Machine-learning estimates, not calculations

{"formula": "indium(101)/magnesium tungstate (010) (wolframite structure) interface", "xc": "ML-r2SCAN+rVV10", "remark": "this method failed a lab check: a work of adhesion's change between two substrates", "ideal work of separation (W_sep) [J/m^2]": 0.38}
{"formula": "platinum(110) [Fm-3m] deposited on potassium chloride (110) [Fm-3m]", "xc": "ML-r2SCAN+rVV10", "remark": "this method failed a lab check: work of separation", "separation work [J/m^2]": 0.64}
{"formula": "cerium(001)/bismuth oxychloride (001) (matlockite structure) interface", "xc": "ML-r2SCAN+rVV10", "remark": "this method failed a lab check: a work of adhesion's change between two substrates", "ideal work of separation (W_sep) [J/m^2]": 1.08}
{"formula": "iron diselenide (001) [Pnnm] deposited on CaMg2Sb2(10-11) [P-3m1]", "xc": "ML-r2SCAN+rVV10", "separation work [J/m^2]": 0.73}
{"formula": "Im-3m Fe(110) on Fm-3m BaS(100)", "xc": "ML-r2SCAN+rVV10", "remark": "this method failed a lab check: work of separation", "separation work [J/m^2]": 0.95}
{"formula": "Gd3GaO6(110) [Cmc21] deposited on BaMg2As2(10-11) [P-3m1]", "xc": "ML-r2SCAN+rVV10", "separation work [J/m^2]": 0.88}
{"formula": "P6/mmm MgB2(10-10) on P42/mnm MgH2(100)", "xc": "ML-r2SCAN+rVV10", "remark": "this method failed a lab check: work of separation", "separation work [J/m^2]": 3.3}
{"formula": "lead(110) [Fm-3m] deposited on dititanium nitride (110) [P42/mnm]", "xc": "ML-r2SCAN+rVV10", "separation work [J/m^2]": 2.62}
{"formula": "ZrIr3(111) [Pm-3m] deposited on strontium titanate (110) [Pm-3m]", "xc": "ML-r2SCAN+rVV10", "remark": "this method failed a lab check: work of separation", "separation work [J/m^2]": 1.58}
{"formula": "P42/mnm CoGa3(111) on Pm-3m TiRe(111)", "xc": "ML-r2SCAN+rVV10", "separation work [J/m^2]": 4.41}
{"formula": "barium carbonate (100) [Pnma] deposited on MgBe2N2(0001) [P-3m1]", "xc": "ML-r2SCAN+rVV10", "separation work [J/m^2]": 0.6}
{"formula": "P4/mmm MnIr(112) on P-31c Ti3O(10-11)", "xc": "ML-r2SCAN+rVV10", "separation work [J/m^2]": 4.5}
{"formula": "ZrMo2(111) [Fd-3m] deposited on lead telluride (100) [Fm-3m]", "xc": "ML-r2SCAN+rVV10", "remark": "this method failed a lab check: work of separation", "separation work [J/m^2]": 2.6}
{"formula": "boron nitride (110) [F-43m] deposited on zinc metatitanate (10-14) [R-3]", "xc": "ML-r2SCAN+rVV10", "separation work [J/m^2]": 1.98}
{"formula": "bismuth(01-12) [R-3m] deposited on tantalum(110) [Im-3m]", "xc": "ML-r2SCAN+rVV10", "separation work [J/m^2]": 2.61}
{"formula": "titanium aluminum carbide 312 (0001) [P63/mmc] deposited on Cu2CdGeTe4(103) [I-42m]", "xc": "ML-r2SCAN+rVV10", "remark": "this method failed a lab check: work of separation", "separation work [J/m^2]": 3.13}
{"formula": "dimolybdenum carbide (010) [Pbcn] deposited on ErMg(110) [Pm-3m]", "xc": "ML-r2SCAN+rVV10", "separation work [J/m^2]": 3.68}
{"formula": "bismuth telluride (0001) [R-3m] deposited on aluminum carbide (0001) [R-3m]", "xc": "ML-r2SCAN+rVV10", "separation work [J/m^2]": 0.37}
{"formula": "aluminum fluoride (11-20) [R-3c] deposited on strontium sulfide (100) [Fm-3m]", "xc": "ML-r2SCAN+rVV10", "separation work [J/m^2]": 0.63}
{"formula": "titanium disilicide (001) [Fddd] deposited on YbPd(110) [Pm-3m]", "xc": "ML-r2SCAN+rVV10", "separation work [J/m^2]": 2.49}
{"formula": "potassium(110)/sodium tantalate (010) (orthorhombic perovskite structure) interface", "xc": "ML-r2SCAN+rVV10", "remark": "this method failed a lab check: a work of adhesion's change between two substrates", "ideal work of separation (W_sep) [J/m^2]": 0.7}
{"formula": "tantalum monoboride (001) [Cmcm] deposited on SrSn(010) [Cmcm]", "xc": "ML-r2SCAN+rVV10", "separation work [J/m^2]": 2.03}
{"formula": "VRh3(100) [Pm-3m] deposited on Ti3InN(100) [Pm-3m]", "xc": "ML-r2SCAN+rVV10", "separation work [J/m^2]": 4.64}
{"formula": "YCu5(0001) [P6/mmm] deposited on silver thioarsenite (11-20) [R3c]", "xc": "ML-r2SCAN+rVV10", "remark": "this method failed a lab check: work of separation", "separation work [J/m^2]": 2.12}